Q: What does ML-r2SCAN+U give for Gd3TlNi4O10 (space group R32)?
A: The asymptotic Curie temperature is -128 K.